Compound & Symmetry & Case & Theory & Remark & Result \\
\hline
IrNaSe₂ & R3̄m & - & ML-r2SCAN+rVV10 & - & heat of formation -0.72 eV per atom \\
C₁₆H₁₄N₂OS(001) slab & P2₁ & from the bulk band edges & ML-HSE & - & ionization potential (IP) 5.69 eV \\
glassy aluminum hafnium barium lanthanum oxynitride (Al$_{0.52}$Hf$_{0.19}$Ba$_{0.17}$La$_{0.12}$O$_{1.061}$N$_{0.299}$) & - & - & ML-r2SCAN+rVV10 & a learned potential made the glass & energy of formation ΔEf -2.92 eV per atom \\
Th4Ta3Ge4Mo & P4/nmm & Th and Ta on each other's sites, charge: 0 & ML-r²SCAN & - & energy cost of swapping two nearby atoms 2.07 eV \\
FeCoF₆ & P6/m & neutral missing iron atom, Fe-rich & ML-r2SCAN+U & - & ΔEf 11.94 eV \\
SbNb₆S₈ & R3̄ & - & ML-r2SCAN, from the Fermi surface & - & directionally averaged Drude plasma energy 1.95 eV \\
CaNa₇Ge & P3m1 & - & ML-r2SCAN+rVV10 & - & shear elastic modulus 4.77 GPa \\
amorphous As22Sb25Ga10Se36S7 & - & - & ML-HSE & a learned potential made the glass & predicted band gap (tail states excluded) 1.76 eV \\
RbKMg2Bi2 & P4mm & interstitial Mg, in the growth that favours it most & ML-r2SCAN with HSE06 band edges & further charges may be stable & formation energy (EF = Eg/2) 1.01 eV \\
I41/amd TiO2(101) on R-3m KLaTe2(10-14) & - & - & ML-r2SCAN+rVV10 with HSE06 band edges & - & VBO (TiO₂ − KLaTe₂) -3.18 eV \\
Li2Y2FeS5 & I4/mmm & at 300 K & ML-r²SCAN & - & isotope-pure lattice thermal conductivity (LTC) 2.23 W m-1 K-1 \\
In₀.₂₅Ga₀.₇₅As₀.₈₇₅Sb₀.₁₂₅–GaAs heterointerface on a (110) Ge substrate & - & - & ML-HSE06+SOC & this method failed a lab check & CBO (GaAs − In₀.₂₅Ga₀.₇₅As₀.₈₇₅Sb₀.₁₂₅) 0.16 eV \\